Estimated by a model fitted to DFT

With ML-r2SCAN+rVV10, we obtain for ZnAl2Se4(100) covered by RbF(100) an interfacial work of separation of 0.17 J m⁻².